ML-r²SCAN predicts that Zr2Ba2Be15 [R-3m, No. 166] has a cohesive energy of 3.80 eV/atom.

ML-r²SCAN predicts that ScHfCo2 [P4/mmm, No. 123] has a cohesive energy of 5.36 eV/atom.

ML-r2SCAN+rVV10 predicts that Tl2MnZr2Se6 [C2/m] has a cohesive energy of 4.47 eV/atom.

ML-r2SCAN+rVV10 predicts that Ba8AmTl4Br5 [I4/mmm, No. 139] has a cohesive energy of 3.45 eV/atom.